the a-SiO<sub>2</sub>/a-HfO<sub>2</sub> interface with Na–Ra oxide interlayer (cation ratio 75:25) was studied in ML-r2SCAN meta-GGA (remark: a learned potential made the glass; this method failed a lab check; the HfO2 is largely crystalline), where its threshold shift equals -1.59 V.